interface of In0.5Al0.3125Ga0.1875As with AlAs1−xSbx (x = 0.6875) grown on GaAs0.4375Sb0.5625(001) by ML-HSE06+SOC (remark: this method failed a lab check) → hole barrier from the first layer into the second -0.3 eV
In0.0625Al0.875Ga0.0625As/In0.3125Al0.5625Ga0.125P on GaAs(001) by ML-HSE06+SOC (remark: this method failed a lab check) → hole barrier from the first layer into the second 0.3 eV
In0.6875Ga0.3125As0.5625P0.4375/In0.75Al0.25As0.25P0.75 on InAs0.1875P0.8125(001) by ML-HSE06+SOC (remark: this method failed a lab check) → hole barrier from the first layer into the second 0.2 eV
ZnS/Al0.6875Ga0.3125As0.75Sb0.25 on GaAs(001) by ML-HSE06+SOC (remark: this method failed a lab check) → hole barrier from the first layer into the second -1.6 eV
interface of Si1−xGex (x = 0.1875) with Si1−xGex (x = 0.5) grown on Si0.25Ge0.75(001) by ML-HSE06+SOC (remark: this method failed a lab check) → hole barrier from the first layer into the second -0.1 eV
interface of InxGa1−xSb (x = 0.4375) with In0.4375Al0.5625As0.5625Sb0.4375 grown on InAs(001) by ML-HSE06+SOC (remark: this method failed a lab check) → hole barrier from the first layer into the second 0.7 eV
interface of InAs with InxAl1−xSb (x = 0.625) grown on In0.125Al0.875Sb(001) by ML-HSE06+SOC (remark: this method failed a lab check) → hole barrier from the first layer into the second -0.5 eV
interface of GaAs0.5625P0.3125Sb0.125 with AlP grown on InP(001) by ML-HSE06+SOC (remark: this method failed a lab check) → hole barrier from the first layer into the second 0.8 eV
InP/In0.625Al0.375As on Si(001) by ML-HSE06+SOC (remark: this method failed a lab check) → hole barrier from the first layer into the second -0.3 eV
interface of GaAs with InxGa1−xP (x = 0.5625) grown on In0.125Ga0.875As(110) by ML-HSE06+SOC (remark: this method failed a lab check) → hole barrier from the first layer into the second 0.5 eV
interface of GaAs1−xSbx (x = 0.5) with InxAl1−xAs (x = 0.5) grown on Al0.6875Ga0.3125As(001) by ML-HSE06+SOC (remark: this method failed a lab check) → hole barrier from the first layer into the second 0.8 eV
interface of AlAs1−xPx (x = 0.125) with HgxZn1−xSe (x = 0.0625) grown on GaAs(001) by ML-HSE06+SOC (remark: this method failed a lab check) → hole barrier from the first layer into the second 0.3 eV